A machine-learned model estimated all of the following values to approximate the stated functional; they are not calculations or measurements. Some random noise has been added.

ML-predicted r²SCAN puts the interfacial segregation energy for the aluminum interstitial at the buried interface of Pt-covered Si(110) (remark: an idealized interface) at -1.8 eV.
Question: For ScSi on Si(111) with one gold atom in an interstitial position at the interface (remark: an idealized interface), what is the segregation energy per dopant atom in ML-predicted r²SCAN? Answer: -2.25 eV.
The overall cluster binding energy (all species neutral, positive when more stable than the fully separated parts) obtained with ML-predicted HSE06 for the vacancy-dopant cluster InAs2V in Si (silicon) is about 5.23 eV.
What does ML-predicted HSE06 give for the Eb for neutral defects (energy cost of separating the pair) of an As atom occupying an O lattice site complexed with a Sb atom occupying an O lattice site in Cu2O (#224)? about 0.1 eV.
We report the ML-predicted HSE06 binding energy (positive means attraction) for neutral pair from neutral constituents for the Cr–Hf complex (Cr$_{\mathrm{i}}$–Hf$_{\mathrm{i}}$) in zinc-blende CdTe as 1.6 eV.
In this work, the binding energy of the complex (neutral pair from neutral constituents, isolated defects minus complex) for a defect pair of a substitutional magnesium impurity at the silicon site and a substitutional hafnium impurity at the germanium site in zinc-blende Si$_{0.5}$Ge$_{0.5}$ (F$\bar{4}$3m, ordered alloy phase) at the ML-predicted HSE06 level is 1.2 eV.
The value we adopt for the ML-predicted r²SCAN relaxed separation work of BaSO4(100) coated with Ru(0001), with 11.0 nitrogen atoms per square nanometre at the boundary (remark: not checked against measurements) is about 0.1 J m⁻².
For reference, the ML-predicted HSE06 binding energy of the complex (neutral defects, positive = bound) for Br on O's site next to F on O's site in wurtzite BeO (P63mc) is about 0.5 eV.
For an indium-for-tin substitution neighboring hafnium in an interstitial position (In_Sn–Hf_i) in rutile SnO2, the pair binding energy for neutral pair from neutral constituents (energy released on pairing) at the ML-predicted HSE06 level of theory is 4.1 eV.
The ML-predicted r²SCAN prediction for the interface segregation energy (referenced to the dopant inside the semiconductor, negative if the best interface site attracts it) of substitutional boron at the interface that Si(110) forms with VGe2 (CrSi2 type) (remark: an idealized interface) is -0.7 eV.
